Within ML-r2SCAN meta-GGA, Mg2TaSbO6 (#146) is found to have a hole effective mass of 1.99 m_e.
Within ML-r2SCAN meta-GGA, the Ag2Ge2Sb2Se5S (101) surface (#4) is found to have a specific surface energy of 0.23 J m-2.
NbNi2TeSe2 (#11) was studied in ML-r2SCAN meta-GGA, where its electron-phonon resistivity at 300 K equals 125 μΩ·cm.
PdO2 (#148) was studied in ML-HSE06+D3, where its formation energy equals -0.32 eV per atom.